{"formula": "Rb6TaNbS8", "sg": "P21/c", "xc": "ML-r2SCAN+rVV10", "effective mass of electrons [m0]": 4.4}
{"formula": "Ge3 Mo1 P5", "sg": "P63/mmc, no. 194", "xc": "ML-r2SCAN meta-GGA", "effective mass of electrons [m0]": 0.46}
{"formula": "Br6 Cd1 Rb1 U1", "sg": "P312, no. 149", "xc": "ML-r2SCAN+U", "effective mass of electrons [m0]": 0.74}
{"formula": "KNa3Al4Ti4O16", "sg": "P21", "xc": "ML-r2SCAN meta-GGA", "effective mass of electrons [m0]": 9.7}
{"formula": "Bi2 Cu3 F16 Li2 Sr1", "sg": "P21, no. 4", "xc": "ML-r2SCAN meta-GGA", "effective mass of electrons [m0]": 27.6}
{"formula": "Cl2 I1 In1", "sg": "P-1, no. 2", "xc": "ML-r2SCAN+rVV10", "effective mass of electrons [m0]": 0.81}
{"formula": "Cu2 Mg1 Sn1 Te4", "sg": "Pmn21, no. 31", "xc": "ML-r2SCAN+rVV10", "effective mass of electrons [m0]": 0.29}
{"formula": "Cs1 S4 Sr1 V1", "sg": "Pnma, no. 62", "xc": "ML-r2SCAN+rVV10", "effective mass of electrons [m0]": 2.38}
{"formula": "PbB2Se4", "sg": "I422", "xc": "ML-r2SCAN meta-GGA", "effective mass of electrons [m0]": 0.56}
{"formula": "Rb3Mg2AsO6", "sg": "P21", "xc": "ML-r2SCAN meta-GGA", "effective mass of electrons [m0]": 0.46}
{"formula": "SrMnF4", "sg": "I41/a", "xc": "ML-r2SCAN+U", "effective mass of electrons [m0]": 0.57}
{"formula": "Br5 Ca1 Cu1 K2", "sg": "Cmc21, no. 36", "xc": "ML-r2SCAN+rVV10", "effective mass of electrons [m0]": 0.41}
{"formula": "Mg1 O4 V2", "sg": "I41/amd, no. 141", "xc": "ML-r2SCAN meta-GGA", "effective mass of electrons [m0]": 5.4}
{"formula": "Al5Nb3O12", "sg": "P63/m", "xc": "ML-r2SCAN meta-GGA", "effective mass of electrons [m0]": 3.7}
{"formula": "Ba3 Ce1 Cr1 Se6", "sg": "I4/m, no. 87", "xc": "ML-r2SCAN+rVV10", "effective mass of electrons [m0]": 7.3}
{"formula": "Rb2Cd(H2P2O7)2·2H2O", "sg": "P-1, no. 2", "xc": "ML-r2SCAN+U", "effective mass of electrons [m0]": 0.54}
{"formula": "NH4CuWSe4", "sg": "P1", "xc": "ML-r2SCAN+rVV10", "effective mass of electrons [m0]": 1.37}
{"formula": "Be1 Hf1 La1 Li1 O16 W6", "sg": "P-1, no. 2", "xc": "ML-r2SCAN meta-GGA", "effective mass of electrons [m0]": 9.4}
{"formula": "Rb2 S2 Sn1 Te1", "sg": "C2/m, no. 12", "xc": "ML-r2SCAN+rVV10", "effective mass of electrons [m0]": 0.61}
{"formula": "Cu2Al2Te3Se", "sg": "C2", "xc": "ML-r2SCAN+rVV10", "effective mass of electrons [m0]": 0.215}
{"formula": "Y(SeO3)F", "sg": "P21/c", "xc": "ML-r2SCAN meta-GGA", "effective mass of electrons [m0]": 1.87}
{"formula": "HgH2SeBr2", "sg": "Cmc21", "xc": "ML-r2SCAN+rVV10", "effective mass of electrons [m0]": 0.43}
{"formula": "Br1 O2 Pa1", "sg": "Pmmn, no. 59", "xc": "ML-r2SCAN+rVV10", "effective mass of electrons [m0]": 13.7}
{"formula": "Lu1 Mg1 O6 Sn1 Y1", "sg": "Pc, no. 7", "xc": "ML-r2SCAN meta-GGA", "effective mass of electrons [m0]": 0.45}
{"formula": "Ce1 Cl7 Tl3", "sg": "Cm, no. 8", "xc": "ML-r2SCAN+rVV10", "effective mass of electrons [m0]": 47}
{"formula": "O24 Po3 Ra8 Sb1 Sr4", "sg": "I4/m, no. 87", "xc": "ML-r2SCAN meta-GGA", "effective mass of electrons [m0]": 0.91}
{"formula": "Cl1 O3 Tb1 Ti1", "sg": "C2/m, no. 12", "xc": "ML-r2SCAN+U", "effective mass of electrons [m0]": 7.4}
{"formula": "C6H7N5O4S", "sg": "P-1", "xc": "ML-r2SCAN+rVV10", "effective mass of electrons [m0]": 7.1}
{"formula": "C18H18Au2N2O22", "sg": "P-1, no. 2", "xc": "ML-r2SCAN+rVV10", "effective mass of electrons [m0]": 8.0}
{"formula": "Ce1 O16 Th7", "sg": "Pcca, no. 54", "xc": "ML-r2SCAN meta-GGA", "effective mass of electrons [m0]": 25.1}
{"formula": "Cs3(NH3)4F3", "sg": "Amm2", "xc": "ML-r2SCAN meta-GGA", "effective mass of electrons [m0]": 0.51}
{"formula": "Hf2 S16 Si3 Te3", "sg": "P-6m2, no. 187", "xc": "ML-r2SCAN+rVV10", "effective mass of electrons [m0]": 0.99}